Values estimated by a neural network for possibly hypothetical materials (not first-principles results).

ML-r²SCAN+rVV10 run on zinc monoselenide (ZnSe) (No. 160), (10-11) slab finished: surface energy γ = 0.67 J/m^2
ML-r²SCAN with HSE06 band edges run on Cd₂In₈As₈SeS (No. 2), native arsenic interstitial, in the growth environment that most promotes this defect (remark: further charges may be stable) finished: energy of defect formation with the Fermi level at the gap centre = 2.05 eV
ML-DFT-r2SCAN run on Pb₇IrO₁₆(010) slab (No. 71) finished: ΔE_S* (r2SCAN) = 0.12 eV
ML-r²SCAN+rVV10 with HSE06 band edges run on CaBr₂(100) with a La₄Ti₃O₁₂(01-12) overlayer, coincidence cell 3 finished: valence-band offset (film minus the substrate) = 0.05 eV
ML-r²SCAN with HSE06 band edges run on Be₂ZnSeTe₂ (No. 36), sodium at an interstitial site, in the growth environment that most promotes this defect (remark: further charges may be stable) finished: energy of defect formation with the Fermi level at the gap centre = 1.88 eV
ML-r²SCAN+rVV10 run on a-Si₀.₅₉B₀.₄₁O₁.₄₄N₀.₂₃ (remark: a learned potential made the glass) finished: density = 2.13 g/cm³
ML-DFT-r2SCAN run on Br-doped Mo at 450 K finished: grain boundary segregation free energy = -1.80 eV
ML-DFT-r2SCAN run on CsK₂LiSn₃Si(001) slab (No. 31) finished: surface energy γ = 0.20 J/m^2
ML-DFT-r2SCAN run on NaRuSiO₅ (No. 15) finished: high-frequency dielectric constant = 7.04
an ML model of a learned potential run on a-Si₀.₆₁Y₀.₃₂Sr₀.₀₇O₁.₃₈N₀.₂₆ finished: density = 3.57 g/cm³
ML-r²SCAN+rVV10 run on 1L WSi₂N₄ in contact with Cr(110) finished: unrelaxed W_sep = 0.98 J/m^2
ML-DFT-r2SCAN run on ZnAlMoO₄(10-14) slab (No. 160) finished: IP = 4.16 eV
ML-r²SCAN+rVV10 with HSE06 band edges run on film of Nb(110) on PtO₂(010) (remark: this method failed a lab check) finished: electron barrier height = 0.82 eV
ML-r²SCAN+rVV10 run on Pb(111) on a ζ-Fe2N-structured V₂C(111) substrate (remark: this method failed a lab check) finished: work of separation = 2.02 J/m^2
ML-DFT-r2SCAN run on elpasolite K₂NaAlH₆ finished: conduction-band effective mass = 0.40 m_e
ML-r²SCAN+U run on VN₂F₄ (No. 34) finished: m_h* = 17.9 m_e
ML-r²SCAN+rVV10 with HSE06 band edges run on film of Sn(110) on Ho₂O₂Se(0001) (remark: this method failed a lab check; 4f levels left out) finished: electron barrier height = 1.71 eV
ML-DFT-r2SCAN run on Pd₆InO₈ (No. 225) finished: formation energy from the elements = -0.74 eV per atom
an ML model of the study of adsorption in HSE06+D4 (starting from r²SCAN's structures) run on Re₂Si₂PtO₁₀(3-10) slab (No. 2) finished: CO adsorption energy (HSE06+D4) = -2.19 eV
an ML model of a dielectric-dependent hybrid + spin-orbit coupling run on interface of KTaO₃ with Ba₀.₅Pb₀.₅Hf₀.₂₅Ti₀.₇₅O₃, strained to LaAl₀.₇₅In₀.₂₅O₃ (001) (remark: this method failed a lab check) finished: valence-band offset (first layer minus the second layer) = -1.16 eV
ML-r²SCAN+rVV10 run on aluminium monoselenide (AlSe) (No. 194), (11-20) slab finished: surface energy γ = 0.79 J/m^2
ML-r²SCAN+rVV10 with HSE06 band edges run on 1L PtTe₂ in contact with Mo(111) (remark: this method failed a lab check) finished: electron barrier height = 1.14 eV
ML-DFT-r2SCAN run on NdOsGeCu₂(213) slab (No. 107) finished: surface energy γ = 1.49 J/m^2
ML-r²SCAN+rVV10 run on CuPd(110) on YPO4(100) (zircon structure) (remark: this method failed a lab check) finished: work of separation = 0.85 J/m^2